crystal & symmetry & theory & plasma frequency [eV] \\
\hline
Sn$_{2}$Ni$_{9}$Ta & P4/mmm & ML-r2SCAN meta-GGA & 2.06 \\
PtLaSr$_{2}$ & P3m1 & ML-r2SCAN meta-GGA & 2.17 \\
Al$_{3}$Mg$_{2}$Sb$_{3}$ & Pmmm & ML-r2SCAN meta-GGA & 6.72 \\
NbTi$_{2}$Si$_{6}$ & C222 & ML-r2SCAN meta-GGA & 4.21 \\
Au9InBi2 & P-1 & ML-r2SCAN meta-GGA & 4.62 \\
Ti3TaC4 & Amm2 & ML-r2SCAN meta-GGA & 4.98 \\
Mn$_{5}$ZrB$_{2}$ & Immm & ML-r2SCAN meta-GGA & 2.54 \\
PdRuSi$_{2}$ & P2$_{1}$ & ML-r2SCAN meta-GGA & 1.48 \\